ML-DFT-r2SCAN predicts that hexagonal PtNbP in P$\bar{6}$2m has a lowest of the three principal unscreened plasma energies of 2.53 eV.

ML-DFT-r2SCAN gives Y2Au4Al3 in Cmce a lowest of the three principal unscreened plasma energies of 2.95 eV.

ML-DFT-r2SCAN predicts that orthorhombic Rh$_3$ScGe$_2$ in Imma has a lowest of the three principal unscreened plasma energies of 1.68 eV.

ML-DFT-r2SCAN predicts that cubic BiInGa in I$\bar{4}$3m has a lowest of the three principal unscreened plasma energies of 7.41 eV.

ML-DFT-r2SCAN gives hexagonal OsTc$_2$C in P$\bar{6}$m2 a lowest of the three principal unscreened plasma energies of 5.70 eV.

ML-DFT-r2SCAN gives orthorhombic CuRu$_3$Zr$_4$ in Pmmm a lowest of the three principal unscreened plasma energies of 3.98 eV.

ML-DFT-r2SCAN gives orthorhombic Ni$_6$FeY in Pmm2 a lowest of the three principal unscreened plasma energies of 3.30 eV.

ML-DFT-r2SCAN gives hexagonal ZnAuHf$_4$C$_2$ in P$\bar{6}$m2 a lowest of the three principal unscreened plasma energies of 2.15 eV.